Machine-learning estimates for possibly hypothetical materials (not first-principles results)

ML-r2SCAN+rVV10 run on I4/mmm SrGa4(101) on P21/c Ag2SiS3(001) (remark: this method failed a lab check) finished: work of separation = 1.22 J m-2
ML-r2SCAN+rVV10 run on Imm2 Cu2SnTe3(010) on F-43m AlP(110) (remark: this method failed a lab check) finished: work of separation = 0.71 J m-2
ML-r2SCAN+rVV10 run on C(0001) (P6_3/mmc) deposited on CdS(111)A (F-43m), lattice match 2 (remark: this method failed a lab check) finished: work of separation = 0.35 J m-2
ML-r2SCAN+rVV10 run on Fm-3m Pb(100) on P63/mmc Zr(0001) (remark: this method failed a lab check) finished: work of separation = 2.42 J m-2
ML-r2SCAN+rVV10 run on TaB2(10-11) (P6/mmm) deposited on Si(100) (Fd-3m), lattice match 4 (remark: this method failed a lab check) finished: work of separation = 2.16 J m-2
ML-r2SCAN+rVV10 run on Ag(111) (Fm-3m) deposited on TaB2(10-11) (P6/mmm) (remark: this method failed a lab check) finished: work of separation = 2.05 J m-2
ML-r2SCAN+rVV10 run on Al(111) (Fm-3m) deposited on InN(10-10) (P6_3mc) (remark: this method failed a lab check) finished: work of separation = 2.18 J m-2
ML-r2SCAN+rVV10 run on WSi2(001) (I4/mmm) deposited on MoTe2(0001) (P6_3/mmc) (remark: this method failed a lab check) finished: work of separation = 0.66 J m-2
ML-r2SCAN+rVV10 run on Cu2CdGeSe4(001) (I-42m) deposited on SnSe(010) (Cmcm) (remark: this method failed a lab check) finished: work of separation = 0.52 J m-2
ML-r2SCAN+rVV10 run on HfGe2(021) (Cmcm) deposited on CaGeN2(001) (I-42d) (remark: this method failed a lab check) finished: work of separation = 2.09 J m-2
ML-r2SCAN+rVV10 run on IrO2(110) (P4_2/mnm) deposited on LaBi(100) (Fm-3m) (remark: this method failed a lab check) finished: work of separation = 2.50 J m-2
ML-r2SCAN+rVV10 run on SrHCl(001) (P4/nmm) deposited on CuInO2(11-20) (R-3m) (remark: this method failed a lab check) finished: work of separation = 0.54 J m-2
ML-r2SCAN+rVV10 run on ZrTe(10-10) (P-6m2) deposited on LaOF(101) (P4/nmm) (remark: this method failed a lab check) finished: work of separation = 0.40 J m-2
ML-r2SCAN+rVV10 run on TaAs2(20-1) (C2/m) deposited on BaTiO3(11-20) (R3m) (remark: this method failed a lab check) finished: work of separation = 0.92 J m-2
ML-r2SCAN+rVV10 run on P4/nmm BiOBr(001) on Fd-3m Si(110) (remark: this method failed a lab check) finished: work of separation = 0.23 J m-2
ML-r2SCAN+rVV10 run on Cr2AlC(0001) (P6_3/mmc) deposited on InNbO4(110) (P2/c) (remark: this method failed a lab check) finished: work of separation = 2.59 J m-2
ML-r2SCAN+rVV10 run on Ti5Se4(100) (I4/m) deposited on InP(110) (F-43m) (remark: this method failed a lab check) finished: work of separation = 0.52 J m-2
ML-r2SCAN+rVV10 run on V2AlC(0001) (P6_3/mmc) deposited on Sn(100) (I4_1/amd) (remark: this method failed a lab check) finished: work of separation = 3.36 J m-2
ML-r2SCAN+rVV10 run on LaMg2(111) (Fd-3m) deposited on AlAs(110) (F-43m) (remark: this method failed a lab check) finished: work of separation = 1.74 J m-2
ML-r2SCAN+rVV10 run on ZnGa2O4(110) (Fd-3m) deposited on SiGe(110) (F-43m) (remark: this method failed a lab check) finished: work of separation = 1.95 J m-2
ML-r2SCAN+rVV10 run on Cu2ZnGeTe4(001) (I-4) deposited on CaSe(100) (Fm-3m) (remark: this method failed a lab check) finished: work of separation = 0.63 J m-2
ML-r2SCAN+rVV10 run on Pna21 ZnSiN2(010) on I4/mmm SnF4(001) (remark: this method failed a lab check) finished: work of separation = 0.71 J m-2
ML-r2SCAN+rVV10 run on SrMoO4(001) (I4_1/a) deposited on CuInSe2(101) (I-42d) (remark: this method failed a lab check) finished: work of separation = 0.42 J m-2
ML-r2SCAN+rVV10 run on P4/mmm BaNb4O6(001) on I4/mmm Sm2O2Te(101) (remark: this method failed a lab check) finished: work of separation = 1.40 J m-2